Approximate values from a learned model for possibly hypothetical materials (not first-principles results).

non-crystalline Ga–Ge–Te–S (9 at.% Ga, 42 at.% Ge, 11 at.% Te and 38 at.% S)
functional: an ML model of a learned potential
mass density ρm: 4.1 g/cm3

non-crystalline TaAlOx (Ta:Al = 56:44)
functional: an ML model of a learned potential
mass density ρm: 5.6 g/cm3

non-crystalline Mg–As–Te (16 at.% Mg, 8 at.% As and 76 at.% Te)
functional: an ML model of a learned potential
mass density ρm: 5.3 g/cm3

amorphous Ga18As4S42Te36
functional: an ML model of a learned potential
mass density ρm: 4.3 g/cm3

non-crystalline Si-Al-Sc-La-O-N (cation ratio Si:Al:Sc:La = 30:28:26:16, N/(N+O) = 0.2)
functional: an ML model of a learned potential
mass density ρm: 3.8 g/cm3

amorphous As74Mg16Sr10 oxynitride with 37% N
functional: an ML model of a learned potential
mass density ρm: 4.1 g/cm3

non-crystalline SiMgTaLaOx (Si:Mg:Ta:La = 46:40:10:4)
functional: an ML model of a learned potential
mass density ρm: 3.5 g/cm3

non-crystalline AlTaSiOx (Al:Ta:Si = 72:16:12)
functional: an ML model of a learned potential
mass density ρm: 3.9 g/cm3

amorphous As47Ga8Si5S25Te15
functional: an ML model of a learned potential
mass density ρm: 4.1 g/cm3

non-crystalline Si–Sb–Te (19 at.% Si, 16 at.% Sb and 65 at.% Te)
functional: an ML model of a learned potential
mass density ρm: 5.0 g/cm3

non-crystalline SiAlSrOx (Si:Al:Sr = 56:30:14)
functional: an ML model of a learned potential
mass density ρm: 2.7 g/cm3

non-crystalline Ge–As–Te–Se (22 at.% Ge, 20 at.% As, 6 at.% Te and 52 at.% Se)
functional: an ML model of a learned potential
mass density ρm: 4.3 g/cm3